Task: estimate the ML-r2SCAN+rVV10 result for a trigonal germanium dioxide (10-10)/cubic boron nitride (110) stack (remark: this method failed a lab check).
Answer: work of separation 2.0 J/m²